Estimated by a model fitted to DFT

formula, symmetry, case, method, result
InGaZnO4, P2/m, "aluminum on the zinc site next to tantalum substituting for gallium, an ordered alloy", ML-predicted HSE06, pair binding energy for a Fermi level at the conduction band's bottom -0.54 eV
α-Al2O3, -, nearest-neighbour configuration of Nb occupying one Al site and Si at a site normally held by Al, estimated HSE06, charge-neutral pair binding energy 1.48 eV
HfO2, Pca21, N on the O site paired with P substituting for O, ML-predicted HSE06, complex binding energy for total charge +4 2.89 eV
bulk hexagonal BN, -, B_N-Re_B pair, estimated HSE06, energy released by the reaction B_N(-1) + Re_B(0) → B_N–Re_B(-1) 3.29 eV
monoclinic ZrO2, P21/c, one Nb atom in place of a host Zr atom as a nearest neighbour of the Ni interstitial, estimated HSE06, binding energy of the complex formed via Nb_Zr(+1) + Ni_i(+3) → Nb_Zr–Ni_i(+4) -0.46 eV
diamond cubic Si, Fd-3m, Cr at an interstitial site next to one Si atom in an interstitial position, ML-HSE06, charge-neutral pair binding energy 2.28 eV
MgO, Fm-3m, Ti_Mg substitutional defect in the first coordination shell of P at a site normally held by Mg, ML-HSE06, stabilization energy of the pair in P_Mg(+1) + Ti_Mg(+2) → P_Mg–Ti_Mg(+3) -0.2 eV
4H-SiC, P63mc, complex of silver at a silicon site and bismuth on the carbon site, estimated HSE06, neutral-state association energy 3.71 eV
α-quartz SiO2, P3221, Cu interstitial paired with a H atom at an interstitial site, ML-estimated HSE06, pair binding energy at total charge +3 -1.79 eV
2H-WS2, P63/mmc, first-neighbour pair formed by an interstitial S atom and an interstitial F atom, estimated HSE06, binding energy (positive if they attract) (F_i(-1) + S_i(0) → F_i–S_i(-1)) 0.27 eV
rutile TiO2, P42/mnm, Ta at a site normally held by Ti and a single Li interstitial on neighbouring sites, ML-predicted HSE06, pair binding energy at total charge +2 -0.06 eV
wurtzite ZnO, -, complex of substitutional Cu on the Zn sublattice and a Te atom occupying an O site, ML-HSE06, binding energy for Cu_Zn(0) + Te_O(0) → Cu_Zn–Te_O(0) 0.57 eV
"Hf0.5Zr0.5O2 in hafnia's polar orthorhombic form, with Hf and Zr in alternate (001) planes", -, Be at a site normally held by Zr and Na occupying one Hf site on neighbouring sites, ML-estimated HSE06, neutral complex dissociation energy 1.86 eV
wurtzite AlN, -, complex of the Y-on-Al substitution and Sc on the Al sublattice at nearest-neighbour separation, ML-predicted HSE06, binding energy of the complex formed via Sc_Al(0) + Y_Al(0) + e⁻ → Sc_Al–Y_Al(-1) 0.06 eV
hexagonal La2O3, -, Cl on O's site next to Zr on La's site, surrogate HSE06, pair binding energy (Cl_O(+3) + Zr_La(+1) → Cl_O–Zr_La(+4)) 0.43 eV
β-Ga2O3, -, Re-on-Ga substitution in the first coordination shell of an empty O lattice site, ML-HSE06, binding energy (positive if they attract) (Re_Ga(+1) + v_O(0) → Re_Ga–v_O(+1)) 0.19 eV
wurtzite GaN, P63mc, nearest-neighbor pair of a Na atom at an interstitial site and interstitial N, ML-predicted HSE06, binding energy of the neutral pair 1.82 eV